Estimated by a model fitted to DFT

estimated r2SCAN+rVV10 predicts that Fd-3m Bi2Ru2O7(100) on I4/mcm Fe2B(211) has an ideal work of separation of 1.6 J/m². estimated r2SCAN+rVV10 predicts that Imm2 Cu₂SnTe₃(010) grown on Pnma SrZrO₃(010) (remark: this method failed a lab check: work of separation) has an ideal work of separation of 0.5 J/m². estimated r2SCAN+rVV10 predicts that P6₃/mmc NbSe₂(0001) grown on Pnma BaSi₂O₅(100) (remark: this method failed a lab check: work of separation) has an ideal work of separation of 0.3 J/m². estimated r2SCAN+rVV10 gives Cmcm Y3Ge4(001) on P-3m1 La2O2Se(0001) (remark: this method failed a lab check: work of separation) an ideal work of separation of 1.2 J/m².